Machine-learning estimates, not calculations

{"compound": "CaCd2As2(10-11)/Rb2Se3(110) interface", "method": "ML-predicted r²SCAN+rVV10", "work of separation [J m-2]": 0.39}